Approximate values from a learned model for possibly hypothetical materials.

Calculations on the silicon self-interstitial in hexagonal Si3N4 in P6_3/m, hexagonal with ML-DD-RSH-CAM (remark: further charges may be stable) yield a (0/+) donor level above the valence band of 4.69 eV.

Calculations on the hafnium self-interstitial in rhombohedral Hf3N4 in R-3m, rhombohedral with ML-HSE06 (remark: further charges may be stable) yield a (0/+) donor level above the valence band of 2.28 eV.

With ML-HSE06, we obtain for interstitial Cd in EuCd2P2 in Pmma (remark: further charges may be stable) a (0/+) donor level above the valence band of 0.68 eV.

Calculations on a fluorine vacancy in rhombohedral CaSnF6 in R-3, rhombohedral with ML-DD-RSH-CAM (remark: further charges may be stable) yield a (0/+) donor level above the valence band of 8.78 eV.